Q: What does ML-r²SCAN+rVV10 give for Pb(111) on top of O-ended PtCoO<sub>2</sub>(01−11) (delafossite structure) (remark: this method failed a lab check)?
A: The interfacial cleavage energy is 1.54 J m-2.

Task: estimate the ML-r2SCAN result for a (10-14)-oriented surface of ReFe<sub>2</sub>Sc<sub>2</sub>MgC<sub>6</sub> (P6<sub>3</sub>/mmc, No. 194).
Answer: workfunction 3.82 eV

Task: estimate the ML-r²SCAN with HSE06 band edges result for the IrSn<sub>2</sub>/Ge(111) metal-semiconductor junction (remark: this method failed a lab check).
Answer: electron barrier height 0.70 eV

Task: estimate the ML-HSE06 with spin–orbit coupling result for the CdS<sub>1−x</sub>Te<sub>x</sub> (x = 0.375)/In<sub>0.75</sub>Ga<sub>0.25</sub>As<sub>0.5625</sub>Sb<sub>0.4375</sub> interface grown on GaSb(110) (remark: this method failed a lab check).
Answer: barrier height for electrons going from CdS<sub>0.625</sub>Te<sub>0.375</sub> to In<sub>0.75</sub>Ga<sub>0.25</sub>As<sub>0.5625</sub>Sb<sub>0.4375</sub> -0.18 eV

Q: What does an ML model of a learned potential give for amorphous Ge31Sb12S57?
A: The density (d) is 3.44 g/cm3.

Q: What does ML-r2SCAN give for crystalline Mo3VC4 on amorphous ZrO2 with 7 O/nm² between them (remark: a learned potential made the glass; this method failed a lab check)?
A: The Φ<sub>m</sub>,eff is 4.41 eV.

Task: estimate the ML-r2SCAN result for a (1 0 0)-oriented surface of Cs<sub>2</sub>SbH<sub>3</sub> (P-42m, No. 111).
Answer: ionization potential 3.13 eV

Q: What does ML-r2SCAN give for amorphous SiO2/HfO2 with an oxide layer of 75% Ra and 25% Pb (remark: a learned potential made the glass; this method failed a lab check; the HfO2 is largely crystalline)?
A: The Vth change is -1.256 V.